Every entry in this file is a machine-learned estimate of what the listed functional would return, not a calculated or measured result. Some random noise has been added.

For the Au(001)/ScB2(10-11) (aluminium diboride type) boundary decorated with silicon impurities at 1.1e15 cm⁻² (remark: this method has passed no lab check, and failed one on pairs that react), the relaxed work of separation at the surrogate r2SCAN+rVV10 level of theory is 2.05 J m-2.
In surrogate r2SCAN, the interfacial dopant segregation energy associated with sodium at an interstitial site at the interface of Sb (arsenic type) on Si(111) (remark: an idealized interface) is -2.8 eV.
The surrogate HSE06 result for the binding energy (positive if they attract) (between neutral defects) of vanadium on Si's site next to interstitial Zn in zinc-blende SiGe (F-43m, an ordered alloy) is 2.7 eV.
Result for an interface between Mg and SiGe(100) containing an interstitial fluorine atom (remark: an idealized interface), surrogate r2SCAN level, best-site segregation energy: -2.2 eV.
Q: What is the surrogate r2SCAN work of separation after relaxation for the interface between Au(111) and TiN(110) (rock salt type) containing chlorine at an areal density of 6.6 nm^-2 (remark: not checked against measurements)? A: about 0.1 J m-2.
Note on fluorine at an interstitial site at the junction of ZrB12 and Si(110) (remark: an idealized interface): interface segregation energy (lowest-energy interface site minus semiconductor bulk site) with surrogate r2SCAN is -0.86 eV.
Using surrogate r2SCAN, we find that the bulk-to-interface transfer energy (dopant energy at the best interface site minus that in the semiconductor) for tin on the Si sublattice at the boundary between Si(110) and a film of Mo3Ge (A15) (remark: an idealized interface) is -0.4 eV.
We consider the Pd(111)/Ta2C(01-12) (anti-CdI2 type) stack with phosphorus at a coverage of 0.36 ML between the layers (remark: not checked against measurements), for which the surrogate r2SCAN separation energy per unit area (after relaxation, impurity kept on the side that minimizes the energy) is 3.34 J m-2.
We report the surrogate HSE06 pairing energy (neutral pair from neutral constituents, isolated defects minus complex) for the In–B complex (In_{Sn}–B_{i}) in tetragonal tin monoxide as 1.01 eV.
